Machine-learning estimates, not calculations

tetragonal ZrO2(001)/SiO2(001) (I-42d) by ML-estimated r²SCAN+rVV10 => work of separation 2.89 J/m²
Fd-3m MgSc2S4(100) on P21/m HfS3(001) by ML-estimated r²SCAN+rVV10 => work of separation 0.14 J/m²
Pm-3m HoTl(111) on P-3m1 PtTe2(0001) by ML-estimated r²SCAN+rVV10 => work of separation 1.7 J/m²
I-42d CuGaSe2(110) on I-42d ZnGeP2(101) by ML-estimated r²SCAN+rVV10 => work of separation 0.75 J/m²
cubic ThN(100)/hexagonal NbN(10-10) by ML-estimated r²SCAN+rVV10 => work of separation 2.74 J/m²
P21/c MoO2(100) on I4/mmm NbPd3(112) by ML-estimated r²SCAN+rVV10 => work of separation 2.49 J/m²
CuAu(101) deposited on β-silicon nitride-structured Si3N4(10−10) by ML-estimated r²SCAN+rVV10 (remark: this method failed its lab check) => work of separation 1.49 J/m²
Nb(110) deposited on NiSi2(110) by ML-estimated r²SCAN+rVV10 (remark: this method has passed no lab check, and failed one on pairs that react) => work of separation 3.87 J/m²
fcc Co(100)/cubic LaNi2(111) by ML-estimated r²SCAN+rVV10 => work of separation 2.91 J/m²
cubic ScS(100)/perovskite YScO3(100) by ML-estimated r²SCAN+rVV10 (remark: this method failed a lab check: work of separation) => work of separation 1.05 J/m²
cubic LaRu2(111)/TiSi2-type RuAl2(001) by ML-estimated r²SCAN+rVV10 (remark: this method failed a lab check: work of separation) => work of separation 2.49 J/m²
P-6m2 WC(10-10) on R-3 CaSnF6(11-20) by ML-estimated r²SCAN+rVV10 (remark: this method failed a lab check: work of separation) => work of separation 0.62 J/m²
hexagonal Be(0001)/orthorhombic W2C(101) by ML-estimated r²SCAN+rVV10 => work of separation 3.94 J/m²
hexagonal AlN(0001)A/6H SiC(0001)B by ML-estimated r²SCAN+rVV10 => work of separation 7.32 J/m²
hexagonal Be(0001)/cubic Li2S(110) by ML-estimated r²SCAN+rVV10 (remark: this method failed a lab check: work of separation) => work of separation 0.7 J/m²
Im-3m W(110) on Pnma PdSi(111) by ML-estimated r²SCAN+rVV10 => work of separation 4.66 J/m²